Neural-network predictions for known or invented materials (not calculations).

Q: What does ML-DFT-r2SCAN give for Y3Ge [Cmcm]?
A: The average linear thermal expansivity at T = 300 K is 10.6 10⁻⁶/K.